Surrogate-model predictions

ML-predicted HSE06 predicts that Sn on Al's site next to Zr on Al's site in alpha-Al2O3 (space group R-3c) has a neutral-state association energy of 2.07 eV.

ML-HSE06 gives the Be_i-F_i complex in 4H-SiC (space group P63mc) an equilibrium binding energy at mid-gap of 1.9 eV.